These calculated values have been blurred a little, so none is exact

β-Si3N4 [#176], interstitial Na diffusion, singly positive
functional: approximate r²SCAN
barrier to migration in the [0 0 1] direction: 0.09 eV